Estimates, from a fitted model

For each compound: ML-estimated lattice constant a [Å]; ML-estimated linear expansion coefficient [10⁻⁶/K]; ML-estimated melting temperature [K]; ML-estimated highest phonon frequency [cm⁻¹]
LuPPd (space group F-43m, cubic), 6.194, 11.2, 1846, 278
YbCsF4 (space group P-6, hexagonal), 7.92, 18.4, 1258, 459
LaCd2TaO6 (space group Fm-3m), 6.55, 8.4, 1983, 770
Cs2CuBr1.3F2.7 (space group P4/mmm, tetragonal), 5.085, 25.5, 798, 445
K0.95Ni1.581Pd0.279Se2 (space group I4/mmm), 4.070, 27.3, 1163, 276
V4Mo2O (space group Fd-3m), 9.26, 7.9, 1979, 509
Ge2ErRu2 (space group I4/mmm, tetragonal), 4.170, 10.5, 1973, 299
PbPr3S (space group Pm-3m, cubic), 5.128, 12.7, 1731, 228